Approximate values from a learned model for known or invented materials (not first-principles results):

With ML-r2SCAN, we obtain for TiY7B6 (C2/m) an absorptive part of the interband relative permittivity at 0.5 eV of 45.

Calculations on ScRh2Ge (P4/mbm) with ML-r2SCAN yield a DOS(E_F) of 0.36 per eV per atom.

Calculations on Rb2AgAcF6 (Fm-3m) with ML-r2SCAN yield a conduction-band density-of-states effective mass of 0.5 m0.

With ML-r2SCAN, we obtain for Se2C (Fm-3m) (T/K = 300) a percentage of κ_lat carried by phonon coherences of 6.